Surrogate-model predictions

wurtzite GaN, Be_Ga-K_Ga complex | surrogate HSE06 (remark: shallow levels aren't counted) | -1/-2 transition level relative to the CBM (downward): 1.57 eV